V2Si7Ni2Ru2 (Fm-3m) by ML-DFT-PBEsol -> ΔE$_f$ -0.47 eV/atom